Please note that all values here are machine-learned estimates of the indicated method's results, not actual calculations or measurements. Some random noise has been added.

Within ML-predicted r²SCAN, the relaxed film-substrate work of separation for NiAl (110) bonded to N-terminated tungsten carbide-structured TaN (10-12) with carbon impurities at 1.3e15 cm⁻² in between (remark: not checked against measurements) comes to about 1.24 J/m².
For the Ag_i defect at the buried interface of CuS2-covered Si (110) (remark: an idealized interface), ML-predicted r²SCAN gives the dopant segregation energy as -2.3 eV.
For the binding energy (positive if they attract) (between neutral defects) of the Ni_Si-N_i associate in Si, ML-predicted HSE yields about 1.3 eV.
The short answer is that the ML-predicted HSE pair binding energy (neutral pair from neutral constituents, > 0 is attractive) for interstitial Ti next to interstitial vanadium in diamond cubic Si (Fd-3m) is 1.28 eV.
What does ML-predicted r2SCAN+rVV10 give for the impurity-modified work of separation of CaF2 (110) coated with La (111), with 12.1 atoms/nm² of titanium at the boundary (remark: this method failed a lab check: a work of adhesion's change between two substrates)? 0.9 J/m².
Based on ML-predicted HSE, the binding energy (positive if they attract) (between neutral defects) for Br on Ge's site next to N on Si's site in zinc-blende SiGe (F-43m, an ordered alloy) is estimated at 2.7 eV.
For substitutional gallium at the buried interface of VGe2 (CrSi2 type)-covered Ge (110) (remark: an idealized interface), ML-predicted r²SCAN gives the best-site segregation energy (interface minus semiconductor interior) as -0.44 eV.
Modelling scandium incorporated on the zinc sublattice neighboring a selenium monovacancy (Sc<sub>Zn</sub>–V<sub>Se</sub>) in zinc selenide with ML-predicted HSE, one finds that the binding energy (positive if they attract) (between neutral defects) is 0.71 eV.
In the ML-predicted HSE description of a Ba–S defect pair (Ba(Sn)–S(O)) in cassiterite (SnO2), the association energy for neutral pair from neutral constituents (> 0 is attractive) is 0.92 eV.
ML-predicted HSE puts the binding energy E$_{b}$ (neutral pair from neutral constituents, positive = bound) for Se on Ge's site next to interstitial Ni in zinc-blende SiGe (F-43m, an ordered alloy) at 0.8 eV.
The impurity-modified work of separation obtained with ML-predicted r2SCAN+rVV10 for a film of Ir (111) on RuB2 (110) with fluorine at 3.0 atoms per nm² at the interface (remark: this method has passed no lab check, and failed one on pairs that react) is 2.3 J/m².
At the ML-predicted HSE level, the binding energy (positive if bound) for neutral defects for Ag on Ge's site next to W on Ge's site in zinc-blende SiGe (F-43m, an ordered alloy) is 0.17 eV.
For the complex binding energy (positive means attraction) for neutral pair from neutral constituents of interstitial Pd next to interstitial Zr in zinc-blende SiGe (F-43m, an ordered alloy), ML-predicted HSE yields 0.95 eV.
